Machine-learning estimates, not calculations

ML-estimated HSE06 predicts that the (F<sub>i</sub>–N<sub>i</sub>) defect complex in monoclinic HfO<sub>2</sub> (P2<sub>1</sub>/c) has an association energy (isolated defects minus complex) for Fermi level at the host's own trapped hole's level of 0.46 eV.